Output of a DFT surrogate for materials that may not exist (not first-principles results).

When the a-SiO2/a-HfO2 heterostructure with a ternary oxide interlayer of 50 cation% Ba and 50 cation% Th is calculated with ML-r²SCAN (remark: a learned potential made the glass; this method failed a lab check; the HfO2 is largely crystalline), the threshold voltage shift is -0.938 V.